According to ML-r2SCAN+rVV10 with HSE06 band edges, Cd(0001)/Si₂N₂O(010) has an n-type Schottky barrier of 4.14 eV.
According to ML-r2SCAN+rVV10, Rb4PuO4 in C2/m has an enthalpy of formation of -2.08 eV/atom.